Surrogate-model predictions

low quartz (silicon dioxide), nearest-neighbor Fe_Si–C_i pair
functional: ML-predicted HSE06
remark: shallow levels aren't counted
(2-/3-) thermodynamic transition level below the conduction band edge: 1.12 eV

4H-silicon carbide, nearest-neighbor Ag_Si–V_Si pair
functional: ML-HSE06
remark: shallow levels aren't counted
(3-/4-) thermodynamic transition level above the valence band edge: 3.08 eV

ferroelectric orthorhombic hafnia, nearest-neighbor N_O–Sc_Hf pair
functional: ML-estimated HSE06
pairing energy (> 0 is attractive) for neutral pair from neutral constituents: 1.43 eV

monoclinic HZO (Pc, monoclinic), nearest-neighbor Ta_Hf–Co_i pair, compositionally ordered alloy
functional: ML-predicted HSE06
remark: shallow levels aren't counted
(4+/3+) thermodynamic transition level above the valence band edge: 1.41 eV